ML-r2SCAN shifted to the HSE06 gap gives In2N5Sc3 (space group P2_1/c) a birefringence at 589 nm of 0.144.